copper telluride CuTe (P6_3/mmc, #194), (10-10) face
functional: ML-RPBE
ΔE_S (RPBE): 0.66 eV